Estimated by a model fitted to DFT

## hexagonal Ta2GaC(0001)/cubic V(111) interface
surrogate r2SCAN+rVV10 results
separation work: 4.71 J m-2

## hexagonal NbSe2(0001)/monoclinic Lu2Si2O7(110) interface
surrogate r2SCAN+rVV10 results
remark: this method failed a lab check: work of separation
separation work: 0.35 J m-2

## TiN(001) coating on YVO4(110)
surrogate r2SCAN+rVV10 results
remark: this method failed a lab check: a work of adhesion's change between two substrates
ideal work of separation (W_sep): 1.01 J m-2

## tetragonal BaNb4O6(100)/cubic ThN(100) interface
surrogate r2SCAN+rVV10 results
separation work: 2.28 J m-2

## cubic LaPt2(111)/cubic NbRh3(111) interface
surrogate r2SCAN+rVV10 results
separation work: 3.69 J m-2

## cubic YPt2(110)/cubic ScPt(110) interface
surrogate r2SCAN+rVV10 results
separation work: 3.07 J m-2

## trigonal Ta2C(01-11)/tetragonal ZrH2(101) interface
surrogate r2SCAN+rVV10 results
separation work: 3.03 J m-2

## Fm-3m InTe(100) on P4/nmm PaAs2(001)
surrogate r2SCAN+rVV10 results
separation work: 0.7 J m-2